Neural-network predictions for materials that may not exist

Calculations on Si3Ni5 (Cmmm) with ML-DFT (r2SCAN) yield a slope of ln(magnetic moment) vs. ln(volume) of 3.10. With ML-r2SCAN+U, we obtain for SrVSO4 (C2/c) a slope of ln(magnetic moment) vs. ln(volume) of 0.10. Calculations on MnRhCrO (P4/nmm) with ML-r2SCAN+rVV10 yield a slope of ln(magnetic moment) vs. ln(volume) of 0.50. Calculations on Mn2Ga2Sn (C2/m) with ML-DFT (r2SCAN) yield a slope of ln(magnetic moment) vs. ln(volume) of 0.95. Calculations on KNbV2P4O18 (C2/c) with ML-r2SCAN+U yield a slope of ln(magnetic moment) vs. ln(volume) of 0.27. With ML-r2SCAN+rVV10, we obtain for Ba12NiSn2Sb2Ir (Pmm2) a slope of ln(magnetic moment) vs. ln(volume) of 1.04. Calculations on CeZrMnAsO4 (C2) with ML-r2SCAN+U yield a slope of ln(magnetic moment) vs. ln(volume) of 0.24. Calculations on BaMo(NO4)2 (P-3) with ML-r2SCAN+U yield a slope of ln(magnetic moment) vs. ln(volume) of 0.04. Calculations on BaRhIrAs2 (I-4m2) with ML-DFT (r2SCAN) yield a slope of ln(magnetic moment) vs. ln(volume) of 2.77. With ML-DFT (r2SCAN), we obtain for Co2RuZnC (P4/mmm) a slope of ln(magnetic moment) vs. ln(volume) of 2.01. With ML-r2SCAN+U, we obtain for RaCo2V2O8 (I41/acd) a slope of ln(magnetic moment) vs. ln(volume) of 0.05. With ML-DFT (r2SCAN), we obtain for CdMnS2 (I4/mmm) a slope of ln(magnetic moment) vs. ln(volume) of 0.16. Calculations on Bi2MoCoO6 (P1) with ML-r2SCAN+U yield a slope of ln(magnetic moment) vs. ln(volume) of 0.08. Calculations on Sr2TmCu4O8 (P21/m) with ML-DFT (r2SCAN) (remark: 4f moments left out) yield a slope of ln(magnetic moment) vs. ln(volume) of 0.35. Calculations on FeAu4Ge (Cmcm) with ML-DFT (r2SCAN) yield a slope of ln(magnetic moment) vs. ln(volume) of 0.37. Calculations on C5H3CuN5Se2 (C2/c) with ML-r2SCAN+rVV10 yield a slope of ln(magnetic moment) vs. ln(volume) of 0.06.